TaBi2CaO8 in Cmmm | ML-r²SCAN | interband contribution to ε2 at 0.75 eV: 1.1
Rh3Co4Sc2Zr9 in C2/m | ML-r²SCAN | interband contribution to ε2 at 0.75 eV: 54
CaTa2In20 in Fd-3m | ML-r²SCAN | interband contribution to ε2 at 0.75 eV: 104
Zn15Rh2Y2 in R-3m | ML-r²SCAN | interband contribution to ε2 at 0.75 eV: 82
MgPdSi2Ga in Cmcm | ML-r²SCAN | interband contribution to ε2 at 0.75 eV: 46
In3NiMg4 in Pmm2 | ML-r²SCAN | interband contribution to ε2 at 0.75 eV: 60
PdNiZnV in I-4m2 | ML-r²SCAN | interband contribution to ε2 at 0.75 eV: 50
MnCoGaAl in C2/m | ML-r²SCAN | interband contribution to ε2 at 0.75 eV: 30
La2Cu3AuGa4 in P-4m2 | ML-r²SCAN | interband contribution to ε2 at 0.75 eV: 42
GaMoWB2 in Pmmn | ML-r²SCAN | interband contribution to ε2 at 0.75 eV: 24
Y3CuAl3Sn2 in P-62m | ML-r²SCAN | interband contribution to ε2 at 0.75 eV: 18
AgTe3 in P21/m | ML-r²SCAN+rVV10 | interband contribution to ε2 at 0.75 eV: 46